Y$_{2}$Sc$_{3}$Cd$_{2}$ (R3m, no. 160) | ML-r²SCAN | second-order elastic constant C$_{44}$: 29.9 GPa
Ba$_{2}$Pt$_{7}$ (Cmcm, no. 63) | ML-r²SCAN | second-order elastic constant C$_{44}$: 54.0 GPa
Sc$_{4}$TiCo$_{5}$ (P4/mmm, no. 123) | ML-r²SCAN | second-order elastic constant C$_{44}$: 65.7 GPa
C$_{6}$H$_{20}$I$_{4}$N$_{2}$O$_{2}$Sn (P2$_{1}$/c, no. 14) | ML-r2SCAN+rVV10 | second-order elastic constant C$_{44}$: 6.4 GPa
alpha-gadolinium metaborate | ML-r²SCAN | second-order elastic constant C$_{44}$: 46.6 GPa
Sr$_{7}$Sn$_{4}$O$_{15}$ (P2$_{1}$/c, no. 14) | ML-r2SCAN+U | second-order elastic constant C$_{44}$: 64.8 GPa
Ca$_{5}$Si$_{2}$Bi (I4/mcm, no. 140) | ML-r²SCAN | second-order elastic constant C$_{44}$: 32.9 GPa
Ca$_{2}$MnVO$_{4}$ (P2/m, no. 10) | ML-r2SCAN+U | second-order elastic constant C$_{44}$: 83.2 GPa
Sr$_{2}$Rh$_{3}$Au$_{2}$ (C2/m, no. 12) | ML-r²SCAN | second-order elastic constant C$_{44}$: 43.3 GPa
Ca$_{2}$ZnSi$_{3}$Ni$_{4}$Pt$_{5}$ (P4mm, no. 99) | ML-r²SCAN | second-order elastic constant C$_{44}$: 68.2 GPa
Ag2Sr3F8 (C2/m) | ML-r²SCAN | second-order elastic constant C$_{44}$: 15.4 GPa
Au$_{4}$ZrMg$_{3}$ (P4/mmm, no. 123) | ML-r²SCAN | second-order elastic constant C$_{44}$: 56.8 GPa
CaAlSn (P6$_{3}$/mmc, no. 194) | ML-r²SCAN | second-order elastic constant C$_{44}$: 34.3 GPa
Ba$_{3}$Au$_{8}$Bi$_{3}$ (C2/m, no. 12) | ML-r2SCAN+rVV10 | second-order elastic constant C$_{44}$: 21.0 GPa
Pd$_{2}$VZn (P4/mmm, no. 123) | ML-r²SCAN | second-order elastic constant C$_{44}$: 101.4 GPa
Ag$_{2}$GaS$_{3}$ (Cc, no. 9) | ML-r2SCAN+rVV10 | second-order elastic constant C$_{44}$: 11.0 GPa
ScMgIn (P6$_{3}$/mmc, no. 194) | ML-r²SCAN | second-order elastic constant C$_{44}$: 45.0 GPa
Ca$_{3}$CrCo$_{2}$Cu$_{2}$AgSe$_{9}$ (P$\bar{1}$, no. 2) | ML-r2SCAN+rVV10 | second-order elastic constant C$_{44}$: 23.3 GPa
SrAl2O4 (P63) | ML-r²SCAN | second-order elastic constant C$_{44}$: 47.7 GPa
Ba$_{3}$CaMg$_{8}$ (R3m, no. 160) | ML-r²SCAN | second-order elastic constant C$_{44}$: 12.9 GPa
Ti$_{3}$CO$_{3}$ (P2$_{1}$/m, no. 11) | ML-r²SCAN | second-order elastic constant C$_{44}$: 115.7 GPa
CaLaPt$_{2}$As$_{2}$ (P$\bar{3}$m1, no. 164) | ML-r²SCAN | second-order elastic constant C$_{44}$: 34.6 GPa
La7HfMn4Sn4N6 (P63/mmc) | ML-r²SCAN | second-order elastic constant C$_{44}$: 53.6 GPa
Heusler HoCu₂In | ML-r²SCAN | second-order elastic constant C$_{44}$: 55.9 GPa
C24H38Ge2 (P-1) | ML-r2SCAN+rVV10 | second-order elastic constant C$_{44}$: 6.1 GPa
Sr$_{8}$MgZn$_{2}$ (C2/m, no. 12) | ML-r²SCAN | second-order elastic constant C$_{44}$: 9.3 GPa
ZnPd$_{4}$As$_{2}$ (Cmmm, no. 65) | ML-r²SCAN | second-order elastic constant C$_{44}$: 24.4 GPa
Li$_{2}$Y$_{2}$Ge$_{3}$ (Cmcm, no. 63) | ML-r²SCAN | second-order elastic constant C$_{44}$: 51.4 GPa
AuSiP (R3m, no. 160) | ML-r²SCAN | second-order elastic constant C$_{44}$: 22.6 GPa
NiPtCuAl (F-43m) | ML-r²SCAN | second-order elastic constant C$_{44}$: 100.2 GPa
MoRe$_{2}$Mg (Fm$\bar{3}$m, no. 225) | ML-r²SCAN | second-order elastic constant C$_{44}$: 116.6 GPa
YSe$_{5}$ (P6/mmm, no. 191) | ML-r²SCAN | second-order elastic constant C$_{44}$: 4.3 GPa